A fitted model's guesses (not simulated directly).

Calculations on Zn₂OTe (No. 122) with ML-r2SCAN (remark: without LO-TO splitting) yield a highest phonon wavenumber at q = 0 (without LO–TO splitting) of 434 cm-1.